Estimates for ideal, clean interfaces

ML-estimated r²SCAN+rVV10 predicts that Rh2P(100) (Fm-3m) deposited on Zr3Te(110) (I-4) has a work of interfacial separation of 5.53 J/m^2.

ML-estimated r²SCAN+rVV10 gives DyH2(110) (Fm-3m) deposited on Zr2Ni(110) (I4/mcm) a work of interfacial separation of 2.2 J/m^2.